Estimates, from a fitted model

For each compound: ML-estimated bulk modulus [GPa]; ML-estimated Debye temperature [K]
TbPrSb (#139) is 62, 220
AuO is 82, 180
ordered LiS₀.₅Te₁.₅ is 26.3, 190
Sr(FeB₃)₄ is 192, 780
Dy₂Cr₂MoC₄ is 174, 450
YFeH₄O₅ is 84, 490
SrHfSi2O7 is 127, 490
LuN₂ is 181, 410
GdBiPt₂ is 121, 180
Ba₃Mo₀.₉₉Cr₀.₀₁NbO₈.₅ is 68, 320
TmAlS₃ is 66, 300
Al₀.₉₅Ga₀.₀₅P is 88, 520
Sm₀.₉₂Ce₀.₀₈ is 36.0, 160
MgTi₂Ge₄N₆ is 114, 530
CoMoN₂₃P₉Sc₆ is 161, 690
Ba3Mo0.98Cr0.02NbO8.5 (R-3m) is 71, 320
Fe₃Al₀.₆Ga₀.₄ is 141, 400
ZnBiPd is 90, 180
PCl₅ (#15) is 7.7, 160
TaI5 is 11.2, 99
ordered Ba₀.₇Sr₀.₃F₂ is 59, 300
Mn2.43Fe0.4465Zn0.0235Ca0.12Al1.98Si3O12 is 178, 720
Bi3Te3Se is 38.7, 160
AgTlS₂ is 45.5, 170